# Output of a DFT surrogate for known or invented materials

Crystal, Symmetry, Theory, Result
CuSnSO6, C2/c, ML-r2SCAN shifted to the HSE06 gap, direct absorption onset at α = 1 μm⁻¹ 3.66 eV
Hf8N5, P-4m2, ML-r2SCAN meta-GGA, DOS at E_F 0.392 per eV per atom
AgCuS(110) (Cmcm) on LaYO3(100) (Pnma), -, ML-r2SCAN+rVV10, interfacial dipole 0.95 eV
In2VHf3C2, P3m1, ML-r2SCAN meta-GGA, reflectance (λ = 633 nm) 50.4 %
CuNd3Na6BO10, C2/c, ML-r2SCAN meta-GGA, vibrational free energy at 600 K -71 meV atom⁻¹
Pb3Pd2RuSc3, P-62m, ML-r2SCAN meta-GGA, reflectance (λ = 550 nm) 51.8 %
OsMnAgO6, P42nm, ML-r2SCAN meta-GGA, E_form (SOC) -1.15 eV atom⁻¹
MgHf2In3, Cmmm, ML-r2SCAN meta-GGA, imaginary part of the dielectric constant due to interband transitions at 2 eV 22.4